ZnBeGe2N4 (space group #82), carbon-for-nitrogen substitution / ML-r2SCAN with HSE06 band edges (remark: further charges may be stable) / transition level above valence band (0/-1) 1.6 eV
BiIrSe (space group #198), nitrogen-for-selenium substitution / ML-r2SCAN with HSE06 band edges (remark: further charges may be stable) / transition level above valence band (0/-1) 0.7 eV
P2S7 (space group #14), nitrogen-for-sulfur substitution / ML-DD-RSH-CAM (remark: further charges may be stable) / transition level above valence band (0/-1) 1.4 eV
Ba2SnO4 (space group P21/c), Nb on Sn's site / ML-r2SCAN with HSE06 band edges (remark: further charges may be stable) / transition level above valence band (0/-1) 4.1 eV
dicalcium aluminate (Ca2Al2O5) (space group #46), yttrium-for-calcium substitution / ML-DD-RSH-CAM (remark: further charges may be stable) / transition level above valence band (0/-1) 6.6 eV
strontium gallate (SrGa2O4) (space group #14), lithium-for-strontium substitution / ML-DFT-HSE06 (remark: further charges may be stable) / transition level above valence band (0/-1) 1.1 eV
AlSi4As (space group #31), vacant silicon site / ML-DFT-HSE06 (remark: further charges may be stable) / transition level above valence band (0/-1) 0.7 eV
orthorhombic dicalcium stannide, boron-for-tin substitution / ML-DFT-HSE06 (remark: further charges may be stable) / transition level above valence band (0/-1) 0.1 eV
GaSb (space group P63mc), Fe on Ga's site / ML-r2SCAN with HSE06 band edges (remark: further charges may be stable) / transition level above valence band (0/-1) 0.2 eV
RuMo2Se4 (space group P-1), Ba on Se's site / ML-r2SCAN with HSE06 band edges (remark: further charges may be stable) / transition level above valence band (0/-1) 0.6 eV
RbSb2 (space group #12), germanium-for-antimony substitution / ML-DFT-HSE06 (remark: further charges may be stable) / transition level above valence band (0/-1) 0.2 eV
YVO4 (space group I-4), N on O's site / ML-DFT-HSE06 (remark: further charges may be stable) / transition level above valence band (0/-1) 2.4 eV
Dy9Ga3Co3Te7S14 (space group P63), Co on Ga's site / ML-r2SCAN with HSE06 band edges (remark: further charges may be stable; 4f levels left out) / transition level above valence band (0/-1) 0.5 eV
C10H18O4Pb (space group #2), boron-for-carbon substitution / ML-DFT-HSE06 (remark: further charges may be stable) / transition level above valence band (0/-1) 2.2 eV
Rb2SeBr6 (space group #128), vacant bromine site / ML-DFT-HSE06 (remark: further charges may be stable) / transition level above valence band (0/-1) 1.8 eV
cotunnite strontium fluoride, vacant fluorine site / ML-DD-RSH-CAM (remark: further charges may be stable) / transition level above valence band (0/-1) 9.3 eV
MnAl2Cr3NiS9 (space group P-1), Mg on Cr's site / ML-DFT-HSE06 (remark: further charges may be stable) / transition level above valence band (0/-1) 0.1 eV
Au2SiS3 (space group #36), vacant sulfur site / ML-DD-RSH-CAM (remark: further charges may be stable) / transition level above valence band (0/-1) 1.9 eV
dysprosium oxide (Dy2O3) (space group #12), vacant oxygen site / ML-DD-RSH-CAM (remark: further charges may be stable; 4f levels left out) / transition level above valence band (0/-1) 6.0 eV
Hg2Si2SbP3 (space group #5), carbon-for-antimony substitution / ML-r2SCAN with HSE06 band edges (remark: further charges may be stable) / transition level above valence band (0/-1) 0.0 eV
MgZnSn2As4 (space group I-4), O on As's site / ML-DFT-HSE06 (remark: further charges may be stable) / transition level above valence band (0/-1) 0.6 eV
β-lead fluoride, vacant fluorine site / ML-DD-RSH-CAM (remark: further charges may be stable) / transition level above valence band (0/-1) 6.0 eV
HgZn3Se4 (space group Pmn21), Ir on Zn's site / ML-DFT-HSE06 (remark: further charges may be stable) / transition level above valence band (0/-1) 1.4 eV
NaAlSe2 (space group #166), selenium self-interstitial / ML-r2SCAN with HSE06 band edges (remark: further charges may be stable) / transition level above valence band (0/-1) 2.3 eV